Surrogate-model predictions

When Ni_Hf–P_Hf in monoclinic hafnium oxide is calculated with estimated HSE06 hybrid DFT, the complex binding energy for neutral pair from neutral constituents (> 0 is attractive) is 3.45 eV.
When Li on Hf's site next to interstitial H in HfZrO4 in Pc (an ordered alloy) is calculated with estimated HSE06 hybrid DFT, the complex binding energy for Fermi level in the middle of the gap (> 0 is attractive) is 1.37 eV.
We ran surrogate HSE06 hybrid DFT on Fe_Zr–H_i in monoclinic zirconia in P2_1/c, no. 14 and found that its complex binding energy for Fe_Zr⁻¹ + H_i⁺¹ → (Fe_Zr-H_i)⁰ (> 0 is attractive) is 0.51 eV.
When F_N–P_Ga in gallium nitride is calculated with ML-HSE06 hybrid DFT, the complex binding energy for F_N⁰ + P_Ga⁺² → (F_N-P_Ga)⁺² (> 0 is attractive) is 1.09 eV.
When Hf_Sn–Se_O in rutile tin dioxide in P4_2/mnm, no. 136 is calculated with surrogate HSE06 hybrid DFT, the complex binding energy for Hf_Sn⁺¹ + Se_O⁺⁴ → (Hf_Sn-Se_O)⁺⁵ (> 0 is attractive) is 0.58 eV.
When Bi_C–Ti_C in diamond (carbon) is calculated with estimated HSE06 hybrid DFT, the complex binding energy for Bi_C⁻¹ + Ti_C⁻¹ → (Bi_C-Ti_C)⁻² (> 0 is attractive) is 1.15 eV.
When In_Y–W_Y in cubic yttrium oxide is calculated with ML-estimated HSE06 hybrid DFT, the complex binding energy for In_Y⁰ + W_Y⁺² → (In_Y-W_Y)⁺² (> 0 is attractive) is 0.29 eV.
We ran ML-estimated HSE06 hybrid DFT on Mg_Al–Ni_Al in aluminum nitride and found that its complex binding energy for Fermi level at the valence band maximum (> 0 is attractive) is 0.25 eV.
We ran ML-estimated HSE06 hybrid DFT on As_Si–Hf_Si in 4H-silicon carbide and found that its complex binding energy for Fermi level in the middle of the gap (> 0 is attractive) is -0.02 eV.
We ran ML-estimated HSE06 hybrid DFT on interstitial Na next to interstitial Si in diamond cubic Si in Fd-3m and found that its complex binding energy for Na_i⁺¹ + Si_i⁻¹ → (Na_i-Si_i)⁰ (> 0 is attractive) is 1.01 eV.
We ran ML-estimated HSE06 hybrid DFT on Be_B–In_B in cubic boron arsenide and found that its complex binding energy for Be_B⁻¹ + In_B⁰ + h⁺ → (Be_B-In_B)⁰ (> 0 is attractive) is 0.2 eV.
When Ag_Ga–Ge_Ga in β-gallium oxide in C2/m, no. 12 is calculated with ML-predicted HSE06 hybrid DFT, the complex binding energy for Ag_Ga⁰ + Ge_Ga⁺¹ → (Ag_Ga-Ge_Ga)⁺¹ (> 0 is attractive) is 0.21 eV.
When F_O–Te_O in zinc oxide is calculated with ML-HSE06 hybrid DFT, the complex binding energy for F_O⁺¹ + Te_O⁰ → (F_O-Te_O)⁺¹ (> 0 is attractive) is 0.19 eV.
When carbon on the fluorine site adjacent to a vanadium interstitial in fluorite calcium fluoride is calculated with surrogate HSE06 hybrid DFT, the complex binding energy for C_F⁻¹ + vanadium_i⁺¹ → (C_F-vanadium_i)⁰ (> 0 is attractive) is 3.2 eV.
We ran ML-HSE06 hybrid DFT on As on Zn's site next to Ga on Zn's site in zinc-blende ZnSe in F-43m and found that its complex binding energy for As_Zn⁻¹ + Ga_Zn⁺¹ → (As_Zn-Ga_Zn)⁰ (> 0 is attractive) is 0.59 eV.
When In_Ga–Sr_Ga in gallium phosphide is calculated with ML-estimated HSE06 hybrid DFT, the complex binding energy for In_Ga⁰ + Sr_Ga⁺¹ → (In_Ga-Sr_Ga)⁺¹ (> 0 is attractive) is 0.06 eV.